Output of a DFT surrogate for possibly hypothetical materials (not calculations):

Calculations on Ba2SeO (space group R-3m, rhombohedral) with ML-r2SCAN yield a C12 of 34 GPa.

Calculations on KP (space group I41/acd) with ML-r2SCAN yield a C12 of 15 GPa.

With ML-r2SCAN, we obtain for Sc6SiGeSbN (space group Pm, monoclinic) a C12 of 56 GPa.

With ML-r²SCAN+rVV10 and r²SCAN, we obtain for ReB2S4 (space group P-1) a C12 of 28 GPa.